formula; space group; system; method; VBM depth below vacuum [eV]
Ti6Sn7Se26(001) surface; P21, No. 4; -; ML-DFT-r2SCAN; 5.87
PbHgNi4O4(BO3)2(110) surface; Pnma, No. 62; -; ML-DFT-r2SCAN; 5.52
In2Fe4S7(001) surface; C2/m, No. 12; -; ML-DFT-r2SCAN; 4.95
ZnFePb2WO8(1-10) surface; P-1, No. 2; -; ML-DFT-r2SCAN; 5.56
MgBe2Te3(100) surface; Cmc21, No. 36; -; ML-r²SCAN+rVV10; 5.96
K4Pa2Pt2S7(010) surface; C2/c, No. 15; -; ML-r²SCAN+rVV10; 3.14
Mg3Bi2O6; I4/mmm; (110) surface; ML-DFT-r2SCAN; 5.02
SrH2Cl2(20-1) surface; C2/m, No. 12; -; ML-DFT-r2SCAN; 7.75